Crystal & Symmetry & Theory & Result \\
\hline
intermetallic Pt3Mg2 & P4/m, #83 & ML-DFT (r2SCAN) & resistivity at 300 K 12.5 μΩ cm \\
indium silver oxide InAgO & P4/nmm, #129 & ML-DFT (r2SCAN) & plasma frequency 2.92 eV \\